None of the values below was calculated or measured; each is a machine-learned estimate of what the named method would yield. Some random noise has been added.

Applied to an interstitial Hf atom and an empty Si lattice site on neighbouring sites in silicon, estimated HSE06 gives the neutral-pair binding energy (positive when the pair is more stable than its separate neutral parts) as 3.37 eV.
Using estimated HSE06, we find that the binding energy (separated minus paired, all defects neutral) for the Mn_i defect and the Nb_i defect on neighbouring sites in CdTe (F-43m) is 3.5 eV.
Property: pair binding energy (energy of the isolated neutral defects minus that of the neutral pair); system: a single Si atom replacing O adjacent to B at a site normally held by Ti in TiO2 (P42/mnm); estimated HSE06 value: about 1.9 eV.
Checked the estimated HSE06 neutral-state binding energy for the nearest-neighbour pair of a single Au interstitial and the W_i defect in SiGe, ordered as zinc blende (the real alloy is random) and got 0.79 eV.
When the Ag(001)/TaN(110) (rock salt structure) junction incorporating 3.7e14 O atoms per square centimetre (remark: this method has passed no lab check, and failed one on pairs that react) is treated with estimated r2SCAN+rVV10, the relaxed separation energy per unit area is 1.3 J/m2.
The estimated HSE06 number for the pairing energy (isolated neutral defects minus neutral pair, positive if bound) of the O_Si substitutional defect as a nearest neighbour of one Nb atom in place of a host Si atom in silicon is about 2.2 eV.
For reference, the estimated r2SCAN best-site segregation energy (interface minus semiconductor interior) for the Hf_i defect sitting between the Sb (arsenic type) film and the SiGe(001) surface (remark: an idealized interface) is about -3.1 eV.
In estimated HSE06, the complex binding energy (sum of the two neutral formation energies minus that of the neutral pair) associated with quartz-type GeO2 containing Nb at an interstitial site and interstitial W as nearest neighbours is 1.2 eV.
